Machine-learning estimates, not calculations

With surrogate r2SCAN+rVV10, we obtain for P4/nmm PaAs2(001) on P63/mmc YSF(10-10) (remark: this method failed a lab check: work of separation) a work of separation W_sep of 0.59 J/m^2.

With surrogate r2SCAN+rVV10, we obtain for cubic Nb3Al2C(100)/cubic YNi2(100) a work of separation W_sep of 3.88 J/m^2.

With surrogate r2SCAN+rVV10, we obtain for hexagonal Dy(10-10)/cubic YB12(110) a work of separation W_sep of 4.47 J/m^2.

Calculations on Be(0001)/CeO2(110) with surrogate r2SCAN+rVV10 (remark: this method failed a lab check: a work of adhesion's change between two substrates) yield a work of separation W_sep of 1.24 J/m^2.

Calculations on tetragonal TaTe4(100)/tetragonal V3S(110) with surrogate r2SCAN+rVV10 yield a work of separation W_sep of 1.31 J/m^2.

Calculations on P4/mmm NbRu(110) on P4/nmm LaOF(001) with surrogate r2SCAN+rVV10 (remark: this method failed a lab check: work of separation) yield a work of separation W_sep of 1.52 J/m^2.

With surrogate r2SCAN+rVV10, we obtain for orthorhombic SiSe2(110)/orthorhombic CuSbS2(001) a work of separation W_sep of 0.22 J/m^2.

Calculations on hexagonal MnBi(10-10)/tetragonal AlInAs2(112) [zincblende (110)] with surrogate r2SCAN+rVV10 (remark: this method failed a lab check: work of separation) yield a work of separation W_sep of 1.1 J/m^2.

With surrogate r2SCAN+rVV10, we obtain for cubic Na(110)/rhombohedral B6P(10-11) (remark: this method failed a lab check: work of separation) a work of separation W_sep of 1.76 J/m^2.

Calculations on orthorhombic CrB(010)/cubic Pt(100) with surrogate r2SCAN+rVV10 yield a work of separation W_sep of 6.44 J/m^2.

With surrogate r2SCAN+rVV10, we obtain for Al(111)/TiO2-terminated SrTiO3(001) (remark: this method failed a lab check: a work of adhesion's change between two substrates) a work of separation W_sep of 1.37 J/m^2.

With surrogate r2SCAN+rVV10, we obtain for cubic Cu(110)/orthorhombic TiSi(110) a work of separation W_sep of 3.17 J/m^2.